Rh3Te2 contact to ZnS(110) by ML-r2SCAN with HSE06 band edges (remark: this method failed a lab check) -> hole barrier 1.55 eV
Hf5Si3 contact to AlGaN2(0001) by ML-r2SCAN with HSE06 band edges (remark: this method failed a lab check) -> hole barrier 3.24 eV